Learned estimates of DFT results for materials that may not exist (not simulated directly).

ML-HSE06+SOC run on interface of AlGaSb (Al fraction 0.9375) with AlAsSb (Sb fraction 0.4375) on GaSb(110) (remark: this method failed a lab check) finished: electron barrier from Al0.9375Ga0.0625Sb into AlAs0.5625Sb0.4375 = -0.31 eV
ML-HSE06+SOC run on interface of Zn0.0625Mg0.9375S0.5625Se0.4375 with In0.8125Ga0.1875As0.25P0.75 on InP(110) (remark: this method failed a lab check) finished: electron barrier from Zn0.0625Mg0.9375S0.5625Se0.4375 into In0.8125Ga0.1875As0.25P0.75 = -0.79 eV
ML-HSE06+SOC run on InAs0.25P0.75/InAs0.1875P0.8125 on InAs0.4375P0.5625(110) (remark: this method failed a lab check) finished: electron barrier from InAs0.25P0.75 into InAs0.1875P0.8125 = 0.02 eV
ML-HSE06+SOC run on interface of CdTe with In0.1875Al0.8125As0.1875Sb0.8125 on CdTe(001) (remark: this method failed a lab check) finished: electron barrier from CdTe into In0.1875Al0.8125As0.1875Sb0.8125 = 0.24 eV
ML-HSE06+SOC run on ZnSe/Al0.0625Ga0.9375As on GaAs(110) (remark: this method failed a lab check) finished: electron barrier from ZnSe into Al0.0625Ga0.9375As = -0.01 eV
ML-HSE06+SOC run on interface of CdTe with AlSb on Zn0.1875Mg0.8125Te(001) (remark: this method failed a lab check) finished: electron barrier from CdTe into AlSb = 0.45 eV
ML-HSE06+SOC run on interface of AlSb with HgMgSe (Hg fraction 0.375) on InP(001) (remark: this method failed a lab check) finished: electron barrier from AlSb into Hg0.375Mg0.625Se = -0.88 eV
ML-HSE06+SOC run on In0.1875Ga0.8125As0.5P0.5/AlAs on AlAs0.9375Sb0.0625(001) (remark: this method failed a lab check) finished: electron barrier from In0.1875Ga0.8125As0.5P0.5 into AlAs = 0.08 eV